Within ML-r2SCAN, the neutral V_Sc defect in ScSe (space group Fm-3m, #225) (scandium chemical potential at its upper limit) is found to have a defect formation energy of -0.01 eV.